At the ML-DFT-r2SCAN level, NaRa$_{4}$Al$_{2}$B$_{8}$O$_{18}$Br$_{3}$ (P4$_{2}$nm, No. 102) shows an effective mass of a hole (m*$_{h}$) of 1.9 m₀.